Provenance: each value below was estimated by a machine-learned model emulating the named method, and none was calculated or measured. Some random noise has been added.

In the case of MoS2 (P63/mmc) containing the Au_Mo substitutional defect and a single N interstitial as nearest neighbours (remark: all defects neutral), the defect-defect binding energy from ML-predicted HSE06 is 1.6 eV.
Question: For the Bi(0001)/wurtzite-type AlN(10-10) interface with N at a dose of 8.3e14 cm^-2 (remark: this method failed its lab check), what is the interfacial work of separation (both surfaces relaxed, impurity retained by the one that binds it more strongly) in ML-predicted r2SCAN+rVV10? Answer: 0.2 J/m2.
With ML-predicted HSE06, the defect-defect binding energy for the Ge vacancy directly beside Sn substituting for Si in SiGe (remark: all defects neutral) is 1.2 eV.
If you need the pairwise binding energy for one H atom in place of a host C atom and As at a site normally held by C on neighbouring sites in SiC (P63mc) (remark: all defects neutral), ML-predicted HSE06 gives 3.2 eV.
The ML-predicted r2SCAN+rVV10 functional places the work of separation for Ti5Si3(10-10) (Mn5Si3 structure) covered first with S at a coverage of 0.20 ML and then with Ag(111) (remark: this method has passed no lab check, and failed one on pairs that react) at 1.7 J/m2.
Within ML-predicted HSE06, the neutral complex binding energy for vanadium at an interstitial site immediately neighbouring C at an interstitial site in CeO2 (Fm-3m) comes to about 2.3 eV.
